Machine-learning estimates, not calculations

{"formula": "P4/mbm Ta3B2(110) on I-42d SiO2(101)", "xc": "ML-r2SCAN+rVV10", "remark": "this method failed a lab check: work of separation", "work of separation [J/m2]": 2.89}
{"formula": "hexagonal Re(0001)/orthorhombic BiGaO3(010) stack", "xc": "ML-r2SCAN+rVV10", "remark": "this method failed a lab check: work of separation", "work of separation [J/m2]": 0.79}
{"formula": "cubic GaAs(100)/orthorhombic AgCuS(010) stack", "xc": "ML-r2SCAN+rVV10", "work of separation [J/m2]": 1.69}
{"formula": "tetragonal Pd4Se(100)/cubic YPt3(110) stack", "xc": "ML-r2SCAN+rVV10", "work of separation [J/m2]": 3.5}
{"formula": "cubic NiMnSb(110)/hexagonal AuSn(10-10) stack", "xc": "ML-r2SCAN+rVV10", "work of separation [J/m2]": 1.85}
{"formula": "cubic SrTiO3(100)/tetragonal Cu2CdSnTe4(001) stack", "xc": "ML-r2SCAN+rVV10", "work of separation [J/m2]": 0.62}
{"formula": "orthorhombic Ir2Si(010)/cubic GaN(110) stack", "xc": "ML-r2SCAN+rVV10", "remark": "this method failed a lab check: work of separation", "work of separation [J/m2]": 2.9}
{"formula": "orthorhombic RuB2(110)/orthorhombic ScGe(111) stack", "xc": "ML-r2SCAN+rVV10", "work of separation [J/m2]": 2.61}
{"formula": "cubic RbCaF3(100)/cubic LiF(100) stack", "xc": "ML-r2SCAN+rVV10", "work of separation [J/m2]": 0.45}
{"formula": "orthorhombic YGe3(010)/hexagonal MoC(10-10) stack", "xc": "ML-r2SCAN+rVV10", "work of separation [J/m2]": 3.38}
{"formula": "monoclinic In2Si2O7(010)/orthorhombic YAlO3(001) stack", "xc": "ML-r2SCAN+rVV10", "work of separation [J/m2]": 1.78}
{"formula": "orthorhombic Ni2Ge(100)/orthorhombic PdSi(011) stack", "xc": "ML-r2SCAN+rVV10", "work of separation [J/m2]": 2.54}